Rough figures, taken from calculations and perturbed at random

## monoclinic HfO2 (space group P21/c), Sc on Hf's site next to interstitial Li
approximate HSE06 results
binding energy E_b for neutral pair from neutral constituents (energy released on pairing): 5.43 eV